Q: What does ML-r2SCAN with HSE06 band edges give for barium on the potassium site in K$_{2}$BaP$_{4}$O$_{12}$ (space group I$\bar{4}$) (in the growth that favours it most) (remark: further charges may be stable)?
A: The defect formation energy of the +1 charge state for E$_{F}$ at the valence band edge is -3.6 eV.

Q: What does ML-r2SCAN with HSE06 band edges give for the hydrogen interstitial in Ba$_{4}$SmYTa$_{2}$O$_{12}$ (space group Cc) (in the growth that favours it most) (remark: further charges may be stable)?
A: The defect formation energy of the +1 charge state for E$_{F}$ at the valence band edge is -1.9 eV.

Task: estimate the ML-r2SCAN with HSE06 band edges result for antimony substituting for tin in Ag$_{2}$BeSnS$_{4}$ (space group I$\bar{4}$) (in the growth that favours it most) (remark: further charges may be stable).
Answer: defect formation energy of the +1 charge state for E$_{F}$ at the valence band edge -0.2 eV

Q: What does ML-r2SCAN with HSE06 band edges give for Sb on Sn's site in Lu2Sn2O7 (space group Fd-3m) (in the growth that favours it most) (remark: further charges may be stable)?
A: The defect formation energy of the +1 charge state for E$_{F}$ at the valence band edge is -3.1 eV.

Q: What does ML-r2SCAN with HSE06 band edges give for nickel substituting for cadmium in ordered Cd$_{0.5}$Zn$_{0.5}$S (space group P$\bar{4}$m2) (in the growth that favours it most) (remark: further charges may be stable)?
A: The defect formation energy of the +1 charge state for E$_{F}$ at the valence band edge is 0.1 eV.

Q: What does ML-r2SCAN with HSE06 band edges give for fluorine substituting for sulfur in wurtz-stannite Ag$_{2}$ZnSiS$_{4}$ (in the growth that favours it most) (remark: further charges may be stable)?
A: The defect formation energy of the +1 charge state for E$_{F}$ at the valence band edge is 0.1 eV.

Task: estimate the ML-r2SCAN+rVV10 with HSE06 band edges result for strontium substituting for silver in BaAgP (space group P6$_{3}$/mmc) (in the growth that favours it most) (remark: further charges may be stable).
Answer: defect formation energy of the +1 charge state for E$_{F}$ at the valence band edge 1.2 eV

Task: estimate the ML-r2SCAN with HSE06 band edges result for iron substituting for gallium in monoclinic CaGa$_{2}$O$_{4}$ (in the growth that favours it most) (remark: further charges may be stable).
Answer: defect formation energy of the +1 charge state for E$_{F}$ at the valence band edge -1.3 eV

Q: What does ML-r2SCAN+rVV10 with HSE06 band edges give for niobium substituting for aluminum in Al$_{2}$Si$_{4}$O$_{11}$ (space group P$\bar{1}$) (in the growth that favours it most) (remark: further charges may be stable)?
A: The defect formation energy of the +1 charge state for E$_{F}$ at the valence band edge is -1.4 eV.

Task: estimate the ML-r2SCAN with HSE06 band edges result for oxygen substituting for nitrogen in CaCN$_{2}$ (space group R$\bar{3}$m) (in the growth that favours it most) (remark: further charges may be stable).
Answer: defect formation energy of the +1 charge state for E$_{F}$ at the valence band edge -0.3 eV

Task: estimate the ML-r2SCAN with HSE06 band edges result for interstitial oxygen in HfO$_{2}$ (space group P4$_{2}$/mnm) (in the growth that favours it most) (remark: further charges may be stable).
Answer: defect formation energy of the +1 charge state for E$_{F}$ at the valence band edge 2.5 eV

Q: What does ML-r2SCAN+rVV10 with HSE06 band edges give for interstitial sulfur in As$_{2}$SeS$_{2}$ (space group P2$_{1}$/c) (in the growth that favours it most) (remark: further charges may be stable)?
A: The defect formation energy of the +1 charge state for E$_{F}$ at the valence band edge is 0.6 eV.

Q: What does ML-r2SCAN+rVV10 with HSE06 band edges give for arsenic on the germanium site in MgGeAs$_{2}$ (space group I$\bar{4}$2d) (in the growth that favours it most) (remark: further charges may be stable)?
A: The defect formation energy of the +1 charge state for E$_{F}$ at the valence band edge is 0.3 eV.

Task: estimate the ML-r2SCAN with HSE06 band edges result for Sb on Ge's site in Bi2GeO5 (space group Cmc21) (in the growth that favours it most) (remark: further charges may be stable).
Answer: defect formation energy of the +1 charge state for E$_{F}$ at the valence band edge -0.9 eV

Q: What does ML-r2SCAN with HSE06 band edges give for F on Se's site in CdZn7Se8 (space group F-43m) (in the growth that favours it most) (remark: further charges may be stable)?
A: The defect formation energy of the +1 charge state for E$_{F}$ at the valence band edge is -0.1 eV.

Q: What does ML-r2SCAN+rVV10 with HSE06 band edges give for the hydrogen interstitial in K$_{2}$TeI$_{6}$ (space group P2$_{1}$/c) (in the growth that favours it most) (remark: further charges may be stable)?
A: The defect formation energy of the +1 charge state for E$_{F}$ at the valence band edge is 0.5 eV.